None of the values below was calculated or measured; each is a machine-learned estimate of what the named method would yield. Some random noise has been added.

With the ML-DFT (r2SCAN) functional, the interface segregation energy (referenced to the dopant inside the semiconductor, negative if the best interface site attracts it) for an extra oxygen atom between lattice sites at the plane of contact between Y3Ge5 (AlB2 type with ordered vacancies) and Si(111) (remark: an idealized interface) works out to about -1.0 eV.
Checked the ML-hybrid DFT (HSE06) E_b (energy released on pairing) for neutral pair from neutral constituents for Te_{O}–Coᵢ in θ-Al₂O₃ (#12) and got about 0.1 eV.
The work of separation obtained with ML-DFT (r2SCAN) for a film of Ag(111) on Ni2Si(210) with 7.3e14 chromium atoms per square centimetre at the interface (remark: not checked against measurements) is about 2.1 J/m2.
ML-hybrid DFT (HSE06) predicts the complex binding energy (neutral defects, positive means attraction) for a nearest-neighbor Ti(i)–P(Al) pair in theta-Al2O3 to be 3.9 eV.
The relaxed adhesion energy (work per area to split the interface, minimized over which surface keeps the impurity) for the Pd(111)-on-CaO(110) interface carrying 3.1e14 carbon atoms per square centimetre (remark: this method failed a lab check: a work of adhesion's change between two substrates), according to ML-r2SCAN+rVV10, is 2.1 J/m2.
Method: ML-r2SCAN+rVV10; property: relaxed interfacial work of separation; structure: the In(101)/Ti5Si3(10-10) boundary decorated with manganese at a dose of 2.6e14 cm^-2 (remark: this method has passed no lab check, and failed one on pairs that react); value: 2.2 J/m2.
The predicted bulk-to-interface segregation energy for an extra boron atom between lattice sites at the interface of CoSi on SiGe(110) (remark: an idealized interface), using ML-DFT (r2SCAN), is -3.22 eV.
The ML-DFT (r2SCAN) data give the best-site segregation energy for the tantalum interstitial at the interface of Si(001) with an overlayer of amorphous Al2Mg2O5 (remark: an idealized interface; a learned potential made the glass) as -0.37 eV.
